Machine-learning estimates, not calculations

C2/c LaNbO4(22-1) deposited on Pnma SnS(100); ML-estimated r2SCAN+rVV10; work of separation: 0.5 J m⁻²
I4/mmm VNi3(001) deposited on Pnma Ca2Sn(100); ML-estimated r2SCAN+rVV10 (remark: this method failed a lab check: work of separation); work of separation: 2 J m⁻²
P6/mmm AlB2(10-12) deposited on I-42d AgAlSe2(101); ML-estimated r2SCAN+rVV10 (remark: this method failed a lab check: work of separation); work of separation: 1.3 J m⁻²
Fd-3m ZrMo2(100) deposited on P213 PtAl(100); ML-estimated r2SCAN+rVV10; work of separation: 3.4 J m⁻²
I4/mmm PbF4(001) deposited on Fm-3m MgO(100); ML-estimated r2SCAN+rVV10; work of separation: 1.1 J m⁻²
Im-3m W(110) deposited on Pnma SnSe(100); ML-estimated r2SCAN+rVV10 (remark: this method failed a lab check: work of separation); work of separation: 2.1 J m⁻²
Immm Ti3B4(001) deposited on P3121 IrGe4(10-10); ML-estimated r2SCAN+rVV10; work of separation: 2.9 J m⁻²
Cmc21 HfGeTe4(010) on Fd-3m Ge(110); ML-estimated r2SCAN+rVV10; work of separation: 0.6 J m⁻²
P-3m1 NiTe2(0001) deposited on Pm-3m TlBr(110); ML-estimated r2SCAN+rVV10 (remark: this method failed a lab check: work of separation); work of separation: 0.4 J m⁻²
Pm-3m Cu3Au(111) deposited on Pmmn TaNi3(010); ML-estimated r2SCAN+rVV10; work of separation: 3.7 J m⁻²
Pm-3m ThTe(111) deposited on R-3 CaSnO3(0001); ML-estimated r2SCAN+rVV10 (remark: this method failed a lab check: work of separation); work of separation: 2 J m⁻²
P63/mmc Pm(0001) on Pnma ZrGe(110); ML-estimated r2SCAN+rVV10; work of separation: 2.4 J m⁻²